Machine-learning estimates, not calculations

- Pm-3m NiAl(110) on Fm-3m PaAs(100): ML-r2SCAN+rVV10 work per unit area to separate the interface into two free surfaces 2.2 J/m^2
- R3̄m PtCoO₂(0001) covered by Cmcm Zr₃AlN(001): ML-r2SCAN+rVV10 work per unit area to separate the interface into two free surfaces 6.22 J/m^2
- P6̄m2 zirconium monotelluride (112̄0) covered by P6₃/m Nb₃S₄(101̄0): ML-r2SCAN+rVV10 work per unit area to separate the interface into two free surfaces 1.4 J/m^2
- Pm3̄m scandium trialuminide (111) covered by Pm3̄m yttrium hexaboride (111): ML-r2SCAN+rVV10 work per unit area to separate the interface into two free surfaces 3 J/m^2
- P4₁2₁2 tellurium dioxide (100) covered by C2/c vanadium tetrasulfide (111̄): ML-r2SCAN+rVV10 work per unit area to separate the interface into two free surfaces 0.2 J/m^2
- Fd3̄m YIr₂(111) covered by Pm3̄m ScRh₃(111): ML-r2SCAN+rVV10 work per unit area to separate the interface into two free surfaces 4.41 J/m^2
- Im3̄m molybdenum(110) covered by Fm3̄m lanthanum bismuthide (100): ML-r2SCAN+rVV10 work per unit area to separate the interface into two free surfaces 2.27 J/m^2
- Fm-3m AgCl(110) on Cmc21 Bi2GeO5(100): ML-r2SCAN+rVV10 work per unit area to separate the interface into two free surfaces 0.86 J/m^2
- Pna2₁ zinc silicon nitride (010) covered by P6₃/mmc magnesium(0001): ML-r2SCAN+rVV10 (remark: this method failed a lab check: work of separation) work per unit area to separate the interface into two free surfaces 1.48 J/m^2
- niobium carbide (110) (rock salt structure)–cobalt(0001) interface: ML-r2SCAN+rVV10 (remark: this method has passed no lab check, and failed one on pairs that react) reversible work per unit area to separate the interface into two free surfaces 4.26 J/m^2
- R3̄m Bi₂Te₂Se(0001) covered by Fm3̄m tantalum carbide (100): ML-r2SCAN+rVV10 (remark: this method failed a lab check: work of separation) work per unit area to separate the interface into two free surfaces 0.66 J/m^2
- Pm3̄m ZrRh₃(111) covered by P3₁21 IrGe₄(0001): ML-r2SCAN+rVV10 work per unit area to separate the interface into two free surfaces 3.57 J/m^2
- Os(0001) on HfSi(111) (FeB structure): ML-r2SCAN+rVV10 (remark: this method has passed no lab check, and failed one on pairs that react) reversible work per unit area to separate the interface into two free surfaces 4.16 J/m^2
- Fm3̄m rubidium sulfide (110) covered by Ibam Ti₆Ge₅(010): ML-r2SCAN+rVV10 (remark: this method failed a lab check: work of separation) work per unit area to separate the interface into two free surfaces 1.01 J/m^2
- Pnma Ir3Si4(100) on P-3m1 TiS2(0001): ML-r2SCAN+rVV10 (remark: this method failed a lab check: work of separation) work per unit area to separate the interface into two free surfaces 1.24 J/m^2
- Fm3̄m scandium antimonide (100) covered by Fm3̄m titanium nitride (100): ML-r2SCAN+rVV10 work per unit area to separate the interface into two free surfaces 1.09 J/m^2